Predictions of a model fitted to DFT for real and hypothetical materials (not simulated directly)

We ran ML-r2SCAN+U on MgMn₂F₆ in No. 146 and found that its hole effective mass m_h* is 16.2 m₀.
We ran ML-r2SCAN+rVV10 on KBr₂Cl in No. 166 and found that its hole effective mass m_h* is 1.97 m₀.
We ran ML-r2SCAN meta-GGA on Fr₆Cs₄NaTlF₁₂ in No. 2 and found that its hole effective mass m_h* is 3.7 m₀.
When LaCr6O4(PO4)4 in Fm-3 is calculated with ML-r2SCAN meta-GGA, the hole effective mass m_h* is 15.3 m₀.
We ran ML-r2SCAN meta-GGA on C11H17FN8O3 in P-1 and found that its hole effective mass m_h* is 11.3 m₀.
We ran ML-r2SCAN meta-GGA on Bi3AlO6 in P21 and found that its hole effective mass m_h* is 3.3 m₀.
When Ba3SnO5 in Amm2 is calculated with ML-r2SCAN meta-GGA, the hole effective mass m_h* is 2.29 m₀.
We ran ML-r2SCAN+rVV10, averaged at 300 K on CaZn4O5 in P3m1 and found that its mean hole effective mass m_h* is 2.89 m₀.